Machine-learning estimates, not calculations

Q: What does ML-predicted r2SCAN+rVV10 give for Pm-3m CsPbBr3(110) on I-42d CdGeAs2(110)?
A: The W<sub>sep</sub> is 0.37 J m-2.

Q: What does ML-predicted r2SCAN+rVV10 give for a MgMoN<sub>2</sub>(10-12) (P6<sub>3</sub>/mmc)/Al<sub>2</sub>O<sub>3</sub>(100) (C2/m) junction?
A: The W<sub>sep</sub> is 0.95 J m-2.

Task: estimate the ML-predicted r2SCAN+rVV10 result for a FePt(100) (P4/mmm)/BaZnF<sub>4</sub>(010) (Cmc2<sub>1</sub>) junction (remark: this method failed a lab check: work of separation).
Answer: W<sub>sep</sub> 0.58 J m-2

Task: estimate the ML-predicted r2SCAN+rVV10 result for P42/nmc ZrO2(001) on R-3m TlBiS2(01-12).
Answer: W<sub>sep</sub> 0.62 J m-2